Estimated by a model fitted to DFT

According to ML-HSE06, the 1NN complex of C substituting for Si with Ge at a site normally held by C in 4H-SiC (P63mc) has a complex binding energy for total charge 0 of 1.46 eV. According to surrogate HSE06, a C_i interstitial beside an aluminum atom occupying a hafnium site in hafnon, HfSiO4 (remark: shallow levels aren't counted) has a transition level above valence band (-1/-2) of 5.27 eV. At the ML-predicted HSE06 level, Y(i), q = +3 in LiTaO3 (rhombohedral) shows a migration barrier of 2.76 eV. According to ML-predicted HSE06, the O_As-N_i pair in zinc-blende GaAs (F-43m) has a binding energy (positive if they attract) (Fermi level at the valence band's top) of 0.77 eV. At the ML-estimated HSE06 level, interstitial Ni next to an extra, interstitial Ni atom in theta-Al2O3 shows a binding energy when E_F lies at mid-gap of 0.02 eV. According to estimated HSE06, the B_Be-K_i complex in wurtzite BeO has a binding energy for E_F pinned at the conduction band's bottom of 2.23 eV. According to ML-HSE06, the F_O-Sc_Al complex in rhombohedral perovskite LaAlO3 has a neutral complex dissociation energy of 0.15 eV. At the surrogate HSE06 level, a Sb atom occupying a Ga site paired with substitutional Zn on the Ga sublattice in zinc-blende GaP (remark: shallow levels aren't counted) shows an energy of the +1/-1 transition below the conduction band bottom of 0.64 eV. At the ML-predicted HSE06 level, the Cl_O-K_Mg pair in rock-salt MgO shows a binding energy associated with Cl_O(+1) + K_Mg(-1) → Cl_O–K_Mg(0) of 0.72 eV. At the ML-HSE06 level, the nearest-neighbour configuration of a single Fe interstitial and an interstitial Mn atom in silicon (remark: shallow levels aren't counted) shows a transition level below conduction band (+1/0) of 0.12 eV. At the ML-HSE06 level, F on S's site next to interstitial Be in bulk 2H-MoS2 shows a fixed-charge binding energy for F_S(0) + Be_i(0) → F_S–Be_i(0) of 1.22 eV. At the ML-predicted r2SCAN level, interstitially diffusing Au, q = +1 in HfO2 (Pca21) (polar orthorhombic) shows a rate-limiting migration barrier of 1.2 eV.